Estimated by a model fitted to DFT

Formula, Theory, Remark, Work of separation (WoS) [J/m2]
R-3m Sb(0001) on P213 PdGa(111), ML-predicted r2SCAN+rVV10, -, 1.5
FeB-type ZrGe (001)/cubic Rb2PtCl6 (111) interface, ML-predicted r2SCAN+rVV10, this method failed a lab check: work of separation, 0.9
bcc W (100)/tetragonal Cu2ZnSnSe4 (001) interface, ML-predicted r2SCAN+rVV10, this method failed a lab check: work of separation, 3.3
L21 Co2MnAl (100)/B2 VTc (110) interface, ML-predicted r2SCAN+rVV10, -, 5